Estimated by a model fitted to DFT

* 4H-SiC, Ag_C-Be_Si complex: ML-predicted HSE06 binding energy for E_F pinned at the conduction band's bottom -1.21 eV
* o-HfO2 (Pca21), Nb_Hf-W_Hf pair: ML-HSE06 (remark: shallow levels aren't counted) transition level above valence band (-6/-7) 6.02 eV